formula & space group & functional & remark & result \\
\hline
(105)-oriented tetragonal Na2CeGe2 surface & No. 139 & ML-RPBE & - & E_ads of COOH (RPBE) -1.18 eV \\
Bi7InS12 & P1 & ML-r2SCAN+rVV10 & - & bulk modulus B0 37.4 GPa \\
Mo3Si on β-Ga2O3(001) & - & ML-DFT (r2SCAN) & - & interface energy 1.61 J/m^2 \\
triclinic CdVO3 & No. 2 & ML-r2SCAN+U & without LO-TO splitting & top zone-centre optical mode 799 cm⁻¹ \\
C10H12SiN2O8S2 & P21/c & ML-r2SCAN+rVV10 & - & electron effective mass 7.8 mₑ \\
monoclinic BaYF5 & No. 15 & ML-r2SCAN+rVV10 & - & shear modulus of elasticity 33.7 GPa \\
trigonal Y2SiAt2 & No. 164 & ML-hybrid DFT (HSE06) & - & estimated band-gap energy 0.30 eV \\
Pd2Ge on O-terminated diamond(001) & - & ML-DFT (r2SCAN) & - & interface energy -0.64 J/m^2 \\